Surrogate-model predictions

Compound & Case & Method & Remark & -2/-4 level, VBM-referenced [eV] \\
\hline
wurtzite BeO & Si substituting for Be and one C atom in place of a host O atom side by side & ML-HSE06 & shallow levels aren't counted & 9.4 \\